compound  symmetry  theory  remark  result
crystalline Nb3MoC4/a-Al2O3 interface, with 4.5 O/nm² at the interface  -  ML-DFT-r2SCAN  a learned potential made the glass  W_sep (unrelaxed) 2.1 J/m2
(113)-oriented TiSi2 surface  P4/mmm  ML-BEEF-vdW, on RPBE's structures  -  energy of adsorption Ead of sulfur at the BEEF-vdW level -1.8 eV
Sr2BeAgSn5AuSe10  P4  ML-r²SCAN+rVV10  without LO-TO splitting  highest-frequency Γ mode without LO–TO splitting 435 1/cm
GeS2  F-43m  ML-r²SCAN+rVV10  without LO-TO splitting  highest-frequency Γ mode without LO–TO splitting 397 1/cm